| formula | theory | remark | modulus of elasticity in tension [GPa] |
|---|---|---|---|
| amorphous Ga31Ge22S39Se8 | ML-r2SCAN+rVV10 | a learned potential made the glass | 51.8 |
| amorphous Al43Nb43B14 oxide | ML-r2SCAN+rVV10 | a learned potential made the glass | 91 |
| amorphous Si62H21N12Co5 at 2.081 g/cm³ | ML-r2SCAN+rVV10 | a learned potential made the glass | 88 |
| amorphous Hf60Y22Al18 oxynitride with 60% N | ML-r2SCAN+rVV10 | a learned potential made the glass | 148 |
| amorphous 30.4In2O3-47.8SnO2-14.5Ga2O3-7.2HfO2 (mol%) | ML-r2SCAN+rVV10 | a learned potential made the glass | 119 |
| amorphous Si89Al11 oxynitride with 22% N | ML-r2SCAN+rVV10 | a learned potential made the glass | 107 |
| amorphous Zn68Cu32 oxide | ML-r2SCAN+rVV10 | a learned potential made the glass | 81 |
| amorphous Ge24As13Se58S5 | ML-r2SCAN+rVV10 | a learned potential made the glass | 15.5 |
| amorphous As53Si23Te24 | ML-r2SCAN+rVV10 | a learned potential made the glass | 27.7 |
| amorphous Ag67Mg14P11W8 oxide | ML-r2SCAN+rVV10 | a learned potential made the glass | 61 |
| amorphous 96.9SiO2-3.1P2O5 (mol%) | ML-r2SCAN+rVV10 | a learned potential made the glass | 66 |
| Hf59Ti29P12 glass | ML-r²SCAN | a learned potential made the glass; the modulus is about 15% above a fully relaxed glass's | 108 |
| amorphous Ni38Si36Ti26 oxide | ML-r2SCAN+rVV10 | a learned potential made the glass | 86 |
| amorphous B52Sb37O11 (1.777 g/cm3) | ML-r2SCAN+rVV10 | a learned potential made the glass | 60 |
| amorphous 83SiO2-17PbO (mol%) | ML-r2SCAN+rVV10 | a learned potential made the glass | 53 |
| amorphous 79.5HfO2-13.9La2O3-6.6B2O3 (mol%) | ML-r2SCAN+rVV10 | a learned potential made the glass | 118 |
| amorphous 60.1HfO2-22.7Ta2O5-17.2SiO2 (mol%) | ML-r2SCAN+rVV10 | a learned potential made the glass | 109 |
| amorphous 48.6ZrO2-10.5Y2O3-21HfO2-19.9TiO2 (mol%) | ML-r2SCAN+rVV10 | a learned potential made the glass | 134 |
| amorphous 71.8BaO-28.2B2O3 (mol%) | ML-r2SCAN+rVV10 | a learned potential made the glass | 41.5 |
| amorphous As21Sb10Se69 | ML-r2SCAN+rVV10 | a learned potential made the glass | 15.3 |
| amorphous 28.6Ta2O5-49.6BaO-21.8Al2O3 (mol%) | ML-r2SCAN+rVV10 | a learned potential made the glass | 66 |
| Fe58B30Ta12 glass | ML-r²SCAN | a learned potential made the glass; the modulus is about 15% above a fully relaxed glass's | 202 |
| amorphous P19Se44S19B18 | ML-r2SCAN+rVV10 | a learned potential made the glass | 17.1 |
| amorphous Si0.56Lu0.44O1.104N0.451 | ML-r2SCAN+rVV10 | a learned potential made the glass | 118 |
| Co67B14Si10Zr9 glass | ML-r²SCAN | a learned potential made the glass; the modulus is about 15% above a fully relaxed glass's | 169 |
| amorphous W85N15 | ML-r²SCAN | a learned potential made the glass; the modulus is about 15% above a fully relaxed glass's | 237 |
| amorphous 88Al2O3-12Nb2O5 (mol%) | ML-r2SCAN+rVV10 | a learned potential made the glass | 154 |
| amorphous In9Se42Te49 | ML-r2SCAN+rVV10 | a learned potential made the glass | 19.7 |
| amorphous As16S43Te41 | ML-r2SCAN+rVV10 | a learned potential made the glass | 16.8 |
| amorphous 26.7Y2O3-51.9SiO2-15.6Al2O3-5.9P2O5 (mol%) | ML-r2SCAN+rVV10 | a learned potential made the glass | 93 |
| amorphous Co57Lu27Zr16 oxide | ML-r2SCAN+rVV10 | a learned potential made the glass | 111 |
| amorphous Hf64Ta23La13 oxide | ML-r2SCAN+rVV10 | a learned potential made the glass | 125 |